Machine-learning estimates, not calculations

The O self-interstitial neighboring Ba replacing Hf in monoclinic HfO2 was studied in ML-predicted HSE06 (remark: shallow levels aren't counted), where its trap level Et − Ev (0/2-) equals 1.88 eV.
F in an interstitial position neighboring Ga replacing Hf in hafnon (HfSiO4) was studied in surrogate HSE06, where its E_bind for Ga_Hf^{×} + F_i^{•} ⇌ (Ga_Hf-F_i)^{•} (energy cost of separating the pair) equals 1.06 eV.
Within ML-HSE06, Mn replacing Zr neighboring F replacing O in zircon (ZrSiO4) (remark: shallow levels aren't counted) is found to have a trap level Et − Ev (-/3-) of 6.1 eV.
Within surrogate HSE06, Y replacing Ga neighboring C replacing Ga in GaN (remark: shallow levels aren't counted) is found to have a trap level Et − Ev (+/0) of 3.04 eV.
Within surrogate HSE06, interstitial Cu diffusion in MgO (-1 charge state) is found to have a migration barrier of 0.88 eV.
Within surrogate HSE06, Be in an interstitial position neighboring Ti replacing Hf in ordered Hf0.5Zr0.5O2 (#7) (an ordered alloy) is found to have an E_bind for Ti_Hf′ + Be_i^{•} ⇌ (Ti_Hf-Be_i)^{×} (energy cost of separating the pair) of 1.21 eV.
Mg replacing Zr neighboring K replacing Zr in monoclinic ZrO2 was studied in estimated HSE06 (remark: shallow levels aren't counted), where its trap level Et − Ev (-/3-) equals 1.68 eV.
Cl in an interstitial position neighboring Na replacing La in A-type La2O3 was studied in estimated HSE06 (remark: shallow levels aren't counted), where its trap level Et − Ev (+/-) equals 1.17 eV.